Surrogate-model predictions

- Pm-3m CoAl(110) on P6/mmm LaGa2(10-11): surrogate r2SCAN+rVV10 work of separation W_sep 2.58 J/m2
- film of Pr₂O₂S(011̄1) (P3̄m1) on AlGaN₂(010) (Pmc2₁) [wurtzite (10-10)]: surrogate r2SCAN+rVV10 work of separation W_sep 1.26 J/m2
- film of ScPd₃(100) (Pm3̄m) on LiI(100) (Fm3̄m): surrogate r2SCAN+rVV10 (remark: this method failed a lab check: work of separation) work of separation W_sep 0.85 J/m2
- film of Nb₃B₂(110) (P4/mbm) on SrCaSi(100) (Pnma): surrogate r2SCAN+rVV10 (remark: this method failed a lab check: work of separation) work of separation W_sep 2.06 J/m2
- film of TiO₂(100) (P4₂/mnm) on LiCoO₂(0001) (R3̄m): surrogate r2SCAN+rVV10 work of separation W_sep 0.75 J/m2
- film of NbGa₃(001) (I4/mmm) on LaPd₃(100) (Pm3̄m): surrogate r2SCAN+rVV10 work of separation W_sep 3.47 J/m2
- film of Rh(111) (Fm3̄m) on ZnSe(111)B (F4̄3m): surrogate r2SCAN+rVV10 (remark: this method failed a lab check: work of separation) work of separation W_sep 1.99 J/m2
- film of Ti₂GaC(0001) (P6₃/mmc) on GaSb(110) (F4̄3m): surrogate r2SCAN+rVV10 (remark: this method failed a lab check: work of separation) work of separation W_sep 2.83 J/m2